{"formula": "bilayer SnSc2S4", "xc": "ML-r2SCAN+rVV10", "remark": "this method failed a lab check", "work of adhesion (Wad) [J/m2]": 0.336}
{"formula": "two-layer TaMnTe3", "xc": "ML-r2SCAN+rVV10", "remark": "this method failed a lab check", "work of adhesion (Wad) [J/m2]": 0.327}
{"formula": "two-layer Sr3Fe2O5Br2", "xc": "ML-r2SCAN+rVV10", "remark": "this method failed a lab check", "work of adhesion (Wad) [J/m2]": 0.317}
{"formula": "two-layer TaRhSe4", "xc": "ML-r2SCAN+rVV10", "remark": "this method failed a lab check", "work of adhesion (Wad) [J/m2]": 0.341}
{"formula": "two-layer HgSbSe3", "xc": "ML-r2SCAN+rVV10", "remark": "this method failed a lab check", "work of adhesion (Wad) [J/m2]": 0.366}
{"formula": "two-layer NbBr", "xc": "ML-r2SCAN+rVV10", "remark": "this method failed a lab check", "work of adhesion (Wad) [J/m2]": 0.286}
{"formula": "two-layer FeI2", "xc": "ML-r2SCAN+rVV10", "remark": "this method failed a lab check", "work of adhesion (Wad) [J/m2]": 0.216}
{"formula": "two-layer Mn2S3", "xc": "ML-r2SCAN+rVV10", "remark": "this method failed a lab check", "work of adhesion (Wad) [J/m2]": 0.399}
{"formula": "two-layer CaIn2Se4", "xc": "ML-r2SCAN+rVV10", "remark": "this method failed a lab check", "work of adhesion (Wad) [J/m2]": 0.264}
{"formula": "two-layer GaNH3F3", "xc": "ML-r2SCAN+rVV10", "remark": "this method failed a lab check", "work of adhesion (Wad) [J/m2]": 0.538}
{"formula": "two-layer SnPHO3", "xc": "ML-r2SCAN+rVV10", "remark": "this method failed a lab check", "work of adhesion (Wad) [J/m2]": 0.320}
{"formula": "two-layer HfZrS4", "xc": "ML-r2SCAN+rVV10", "remark": "this method failed a lab check", "work of adhesion (Wad) [J/m2]": 0.274}
{"formula": "two-layer HfSe3", "xc": "ML-r2SCAN+rVV10", "remark": "this method failed a lab check", "work of adhesion (Wad) [J/m2]": 0.339}
{"formula": "two-layer Sb3Te4", "xc": "ML-r2SCAN+rVV10", "remark": "this method failed a lab check", "work of adhesion (Wad) [J/m2]": 0.353}
{"formula": "two-layer YCl3", "xc": "ML-r2SCAN+rVV10", "remark": "this method failed a lab check", "work of adhesion (Wad) [J/m2]": 0.149}
{"formula": "two-layer V2NS2", "xc": "ML-r2SCAN+rVV10", "remark": "this method failed a lab check", "work of adhesion (Wad) [J/m2]": 0.373}
{"formula": "two-layer CaHBr", "xc": "ML-r2SCAN+rVV10", "remark": "this method failed a lab check", "work of adhesion (Wad) [J/m2]": 0.278}
{"formula": "two-layer Pb5Se2I6", "xc": "ML-r2SCAN+rVV10", "remark": "this method failed a lab check", "work of adhesion (Wad) [J/m2]": 0.219}
{"formula": "two-layer Pb5S2I6", "xc": "ML-r2SCAN+rVV10", "remark": "this method failed a lab check", "work of adhesion (Wad) [J/m2]": 0.220}
{"formula": "2L-SrI2 (SG 164)", "xc": "ML-r2SCAN+rVV10", "remark": "this method failed a lab check", "work of adhesion (Wad) [J/m2]": 0.180}
{"formula": "two-layer KC2H3O3", "xc": "ML-r2SCAN+rVV10", "remark": "this method failed a lab check", "work of adhesion (Wad) [J/m2]": 0.223}
{"formula": "two-layer CaPS3", "xc": "ML-r2SCAN+rVV10", "remark": "this method failed a lab check", "work of adhesion (Wad) [J/m2]": 0.203}
{"formula": "two-layer CdAlCl4", "xc": "ML-r2SCAN+rVV10", "remark": "this method failed a lab check", "work of adhesion (Wad) [J/m2]": 0.165}
{"formula": "two-layer Mg2Fe2Se5", "xc": "ML-r2SCAN+rVV10", "remark": "this method failed a lab check", "work of adhesion (Wad) [J/m2]": 0.299}
{"formula": "two-layer ZrI", "xc": "ML-r2SCAN+rVV10", "remark": "this method failed a lab check", "work of adhesion (Wad) [J/m2]": 0.292}
{"formula": "two-layer CoPtSe4", "xc": "ML-r2SCAN+rVV10", "remark": "this method failed a lab check", "work of adhesion (Wad) [J/m2]": 0.615}
{"formula": "two-layer NbRhTe4", "xc": "ML-r2SCAN+rVV10", "remark": "this method failed a lab check", "work of adhesion (Wad) [J/m2]": 0.367}
{"formula": "two-layer CrAsS4", "xc": "ML-r2SCAN+rVV10", "remark": "this method failed a lab check", "work of adhesion (Wad) [J/m2]": 0.263}
{"formula": "two-layer Nb2SiTe4", "xc": "ML-r2SCAN+rVV10", "remark": "this method failed a lab check", "work of adhesion (Wad) [J/m2]": 0.327}
{"formula": "bilayer Zr5P2S4", "xc": "ML-r2SCAN+rVV10", "remark": "this method failed a lab check", "work of adhesion (Wad) [J/m2]": 0.374}
{"formula": "two-layer PdSeO3", "xc": "ML-r2SCAN+rVV10", "remark": "this method failed a lab check", "work of adhesion (Wad) [J/m2]": 0.408}
{"formula": "two-layer Mg3Si4O10(OH)2", "xc": "ML-r2SCAN+rVV10", "remark": "this method failed a lab check", "work of adhesion (Wad) [J/m2]": 0.247}